Crystal	Space group	Method	Remark	Result
YIr2 on O-terminated diamond (001)	-	ML-r²SCAN	-	energy per unit interface area -2.98 J/m2
K3LaP2O8	P21/m, #11	ML-r²SCAN	-	conduction-band effective mass 17.0 mₑ
Ti2NbB6	P6/mmm, #191	ML-PBEsol	-	electrical resistivity at 300 K 6.2 μΩ cm
Ta2AlC on ZnO (000-1)	-	ML-r2SCAN with HSE06 band edges	this method failed a lab check	E_c − E_F at the interface 0.06 eV